Approximate values from a learned model for known or invented materials:

amorphous TiO2-Bi2O3-WO3 (26.9 mol% WO3 and 17 mol% Bi2O3, balance TiO2)
functional: ML-r2SCAN+rVV10
remark: a learned potential made the glass
Young's modulus: 69 GPa

hexagonal PtCo2Ga(10-11) surface (space group P6_3/mmc, no. 194)
functional: ML-DFT-r2SCAN
surface energy: 1.72 J/m2